These calculated values have been blurred a little, so none is exact

Q: What does approximate HSE06 give for the tantalum–aluminum complex (Ta<sub>Hf</sub>–Al<sub>Hf</sub>) in HfO<sub>2</sub> [Pca2<sub>1</sub>] (remark: some electrons of Al_Hf–Ta_Hf(-3) may be the host's own)?
A: The transition level ε(2-/3-) measured from the VBM is 5.51 eV.

Q: What does approximate HSE06 give for La on Zr's site next to Mg on Hf's site in HfZrO4 [Pc] (an ordered alloy) (remark: the host may rearrange around La_Zr–Mg_Hf(+2); the host may rearrange around La_Zr–Mg_Hf(+1))?
A: The transition level ε(2+/+) measured from the VBM is 0.44 eV.